ML estimates (not calculations).

Task: estimate the ML-HSE06+SOC result for the In0.75Ga0.25As/In0.5Al0.5P0.3125Sb0.6875 heterojunction on a (001) InP substrate.
Answer: estimated Eg(In0.5Al0.5P0.3125Sb0.6875) 1.02 eV